{"formula": "Sr₄Bi₂S", "sg": "Cmce, #64", "xc": "ML-r2SCAN", "electronic dielectric constant": 8}
{"formula": "CaSiSO₂F₈", "sg": "Cmcm, #63", "xc": "ML-HSE06", "electronic dielectric constant": 1.9}
{"formula": "SrAl₂O₄ (strontium monoaluminate)", "sg": "Pna2₁, #33", "xc": "ML-HSE06", "electronic dielectric constant": 2.7}
{"formula": "Cs₃As (tricesium arsenide)", "sg": "P6₃/mmc, #194", "xc": "ML-HSE06", "electronic dielectric constant": 6.6}
{"formula": "Ba4Na6Sn2Pb3O12", "sg": "P-1", "xc": "ML-HSE06", "electronic dielectric constant": 4.1}
{"formula": "Mn2AgMo2PdO12", "sg": "P-1", "xc": "ML-HSE06", "electronic dielectric constant": 5.5}
{"formula": "Ag₂MgGeSe₄", "sg": "I4̄, #82", "xc": "ML-r2SCAN and r2SCAN+rVV10", "electronic dielectric constant": 7.2}
{"formula": "Ba₃CrO₆", "sg": "C2/m, #12", "xc": "ML-HSE06", "electronic dielectric constant": 4.9}
{"formula": "Ga₂SeS₂", "sg": "Cc, #9", "xc": "ML-r2SCAN", "optical dielectric constant calculated with r2SCAN": 5.9}
{"formula": "Bi2PdHfSe6", "sg": "C2/m", "xc": "ML-HSE06", "electronic dielectric constant": 13}
{"formula": "Be₂Hg₂Te₃S", "sg": "C2, #5", "xc": "ML-HSEsol", "electronic dielectric constant": 8}
{"formula": "Li2HfWN4", "sg": "Pbcn", "xc": "ML-HSE06", "electronic dielectric constant": 5.9}